ML-r2SCAN meta-GGA predicts that LaRu₂Zn₂B in P4/mmm, #123 has a shear modulus of 76 GPa.

ML-r2SCAN+rVV10 gives Li2ThPoSbIr in F-43m a bulk modulus of 72 GPa.

ML-r2SCAN meta-GGA gives CeMg₄Rh₂ in P4₂/mnm, #136 a mean linear thermal expansion at 300 K of 12.9 ppm/K.

ML-r2SCAN+rVV10 with HSE06 band edges predicts that BaGeO₃(001) [P2₁2₁2₁] deposited on Ba₂OTe(001) [P4/nmm] has a valence offset (film less substrate) of -2.80 eV.

ML-r2SCAN meta-GGA gives Y₃SnN in P6₃/mmc, #194 a shear modulus of 47.5 GPa.

ML-r2SCAN+rVV10 with HSE06 band edges gives Be-site Li (Li_Be) in chalcopyrite-type BeSiP₂ (in the growth that favours it most) (remark: further charges may be stable) a formation energy with Fermi level in mid gap of 1.08 eV.

ML-r2SCAN+rVV10 with HSE06 band edges predicts that an Ag(111)/Ca-terminated CaZrO₃(010) (orthorhombic perovskite structure) stack has an electron barrier of 2.54 eV.

ML-r2SCAN+rVV10 predicts that strontium nitride in R3̄c, #167 has a bulk modulus of 60 GPa.

ML-r2SCANh gives SrZn₇Te₈O₃₂ in C2, #5 an energy of formation of -1.29 eV per atom.

ML-r2SCAN meta-GGA gives Hf₂₀Ni₆₈Te₁₂ glass (remark: a learned potential made the glass) a density of 10.53 g/cm³.

ML-r2SCAN+rVV10 predicts that Co(C2H8N2)(C2O4) in P-1 (remark: without LO-TO splitting) has a top optical phonon of 3481 cm⁻¹.

ML-r2SCAN meta-GGA gives Si₀.₄₇La₀.₄₅Y₀.₀₈OxNy glass (N/(N+O) = 0.38) (remark: a learned potential made the glass) a static dielectric constant of 17.8.

ML-r2SCAN+rVV10 gives Mg₂HgSe₃ in Cc, #9 (at 300 K) an isotopically pure lattice thermal conductivity of 1.24 W/(m K).

ML-r2SCAN+rVV10 gives a Pt(100) contact to 1L-HfSe₂ a unrelaxed work of separation of 1.46 J/m².

an ML model of the study of a defect (r2SCAN, against HSE06's band edges) gives an interstitial Ta atom (Taᵢ) in CaMgTe₂ in C2/c, #15 (remark: further charges may be stable) a defect's formation energy in mid-gap, under the growth that favours it of 2.79 eV.

ML-r2SCAN+rVV10 predicts that the (111) surface of La3CoF5 in P4/ncc has a work function of 2.53 eV.

ML-r2SCAN meta-GGA predicts that HfZr₃Si₂C₂ in P321, #150 has a shear modulus of 104 GPa.

ML-r2SCAN meta-GGA gives antimony in tantalum at 650 K a free energy of segregation to grain boundaries of -0.71 eV.

ML-r2SCAN+rVV10 with HSE06 band edges gives the TaB₂(0001) [P6/mmm]/BeO(0001)A [P6₃mc] interface (remark: this method failed a lab check) an electron barrier of 4.54 eV.

ML-r2SCAN+rVV10 gives amorphous Al58La23Ti19 oxide (remark: a learned potential made the glass) a Young's modulus of 114 GPa.

ML-r2SCAN+rVV10 gives SrYbI₄ in P2/m, #10 a bulk modulus of 15.1 GPa.

ML-r2SCAN meta-GGA gives Ta₃Bi in I4/mmm, #139 an energy of formation of 0.14 eV per atom.

ML-HSE06 hybrid DFT predicts that Li₄Ga₁₀Ag₆Se₁₅S₅ in C2, #5 has an estimated band gap of 2.12 eV.

ML-r2SCAN meta-GGA gives tin in copper at 800 K a free energy of segregation to grain boundaries of -0.60 eV.

ML-r2SCAN+rVV10 gives monolayer PdS2 on MoSi2(110) a unrelaxed work of separation of 1.56 J/m².

ML-r2SCAN+rVV10 gives Si₀.₈₆Mg₀.₁₄OxNy glass (N/(N+O) = 0.17) (remark: a learned potential made the glass) a density of 2.51 g/cm³.

ML-r2SCAN+rVV10 gives the (110) surface of BeGeP2 in I-42d an ionization potential of 5.66 eV.

ML-r2SCAN+rVV10 predicts that CdHg2Cl6 in P42/mnm has an energy of formation of -0.98 eV per atom.

ML-r2SCAN with HSE06 band edges predicts that a Rb-on-P antisite (Rb_P) in rubidium metaphosphate in Cmcm, #63 (in the growth that favours it most) (remark: further charges may be stable) has a formation energy with Fermi level in mid gap of 4.20 eV.

ML-r2SCAN+rVV10 with HSE06 band edges gives S-site Br (Br_S) in Nb₂PS₁₀ in P2₁2₁2, #18 (remark: further charges may be stable) a transition level above valence band (+1/0) of 0.65 eV.

ML-r2SCAN meta-GGA gives Zn8Fe4Ge7Au in I4/mmm an estimated band gap of 0.00 eV.

ML-r2SCAN+U predicts that a neutral O vacancy in MgMoO4 in P2/c (O-rich) has a defect formation energy of 4.31 eV.